Machine-learning estimates, not calculations

cubic SrHg(100)/cubic CaSe(100) junction
functional: estimated r²SCAN+rVV10
remark: this method failed a lab check: work of separation
ideal work of separation: 0.53 J m-2

Bi(0001) on a Hf-terminated HfB2(0001) substrate
functional: estimated r²SCAN+rVV10
remark: this method has passed no lab check, and failed one on pairs that react
ideal work of separation: 1.68 J m-2

cubic BaMoO3(111)/hexagonal WC(10-10) junction
functional: estimated r²SCAN+rVV10
ideal work of separation: 3.93 J m-2

cubic Ir3Ge7(100)/orthorhombic YCuS2(100) junction
functional: estimated r²SCAN+rVV10
remark: this method failed a lab check: work of separation
ideal work of separation: 0.98 J m-2

P-3m1 Mg3Nb6O11(0001) on 4H SiC(10-10)
functional: estimated r²SCAN+rVV10
ideal work of separation: 2.24 J m-2

P63/mmc CuAlO2(10-10) on Pm-3m CsPbCl3(100)
functional: estimated r²SCAN+rVV10
ideal work of separation: 0.54 J m-2

tetragonal FePt(001)/trigonal HfSe2(0001) junction
functional: estimated r²SCAN+rVV10
remark: this method failed a lab check: work of separation
ideal work of separation: 1.13 J m-2

cubic BaO(100)/chalcopyrite CuAlTe2(001) junction
functional: estimated r²SCAN+rVV10
ideal work of separation: 0.42 J m-2

cubic antiperovskite Ca3PN(110)/tetragonal CuGaS2(101) junction
functional: estimated r²SCAN+rVV10
ideal work of separation: 1 J m-2

I4/mmm MoSi2(001) on P63/mmc NiAs(10-11)
functional: estimated r²SCAN+rVV10
ideal work of separation: 2.89 J m-2

Fm-3m Th(100) on Fd-3m ZnGa2O4(100)
functional: estimated r²SCAN+rVV10
remark: this method failed a lab check: work of separation
ideal work of separation: 3.36 J m-2

anti-ThCr2Si2-type Gd2BiO2(101)/rhombohedral Sr2NI(0001) junction
functional: estimated r²SCAN+rVV10
remark: this method failed a lab check: work of separation
ideal work of separation: 0.85 J m-2